Estimates for ideal, clean interfaces

ML-r2SCAN+rVV10 predicts that Pnma Co2Si(101) on Pm-3m CsPbF3(100) (remark: this method failed a lab check: work of separation) has an interface separation energy of 1.01 J/m^2.
ML-r2SCAN+rVV10 predicts that Nb₄N₅ (100) on top of CaBr₂ (010) (remark: this method failed a lab check: work of separation) has an interface separation energy of 1.21 J/m^2.